Estimated by a model fitted to DFT

Q: What does surrogate DFT-r2SCAN give for diffusion of the Si_O-v_O complex in θ-Al2O3 (space group C2/m, #12) (+2 charge state)?
A: The migration barrier is 2.6 eV.

Task: estimate the ML-estimated DFT-r2SCAN result for N migration by the vacancy mechanism in SiC (space group P63mc) (4H, on Si's site, paired with a vacancy of Si, charge +2).
Answer: migration barrier 6.59 eV

Task: estimate the ML-estimated DFT-HSE06 result for Fe_i migration in wurtzite AlN (space group P6_3mc, #186) (+3 charge state).
Answer: migration barrier 2.13 eV

Task: estimate the ML-estimated DFT-HSE06 result for Mn_i migration in rhombohedral AlLaO3 (space group R-3c, #167) (+2 charge state).
Answer: migration barrier 1.41 eV

Q: What does ML-DFT-HSE06 give for diffusion of the Sc_Cd-v_Cd complex in zinc-blende CdTe (space group F-43m, #216) (-1 charge state)?
A: The migration barrier is 1.26 eV.

Task: estimate the ML-DFT-r2SCAN result for N_i migration in monoclinic HfO2 (space group P2_1/c, #14) (+3 charge state).
Answer: migration barrier 1.91 eV

Q: What does ML-estimated DFT-r2SCAN give for Si migration by the vacancy mechanism in AlAs (space group F-43m) (zinc-blende, on Al's site, paired with a vacancy of Al, charge -2)?
A: The migration barrier is 2.39 eV.

Q: What does ML-DFT-r2SCAN give for diffusion of the Ca_Si-v_Si complex in orthorhombic NiSi (space group Pnma, #62)?
A: The migration barrier is 1.87 eV.

Task: estimate the ML-predicted DFT-r2SCAN result for Cr_i migration in anatase TiO2 (space group I4_1/amd, #141) (+6 charge state).
Answer: migration barrier 1.88 eV

Task: estimate the ML-predicted DFT-r2SCAN result for Ru migration by the interstitial mechanism in GaP (space group F-43m) (zinc-blende, charge +3).
Answer: migration barrier 1.43 eV

Q: What does ML-DFT-r2SCAN give for Ru_i migration in zinc-blende InP (space group F-43m, #216) (+2 charge state)?
A: The migration barrier is 1.32 eV.

Task: estimate the ML-DFT-HSE06 result for C migration by the vacancy mechanism in ZnSe (space group F-43m) (zinc-blende, on Se's site, paired with a vacancy of Se, charge -2).
Answer: migration barrier 2.39 eV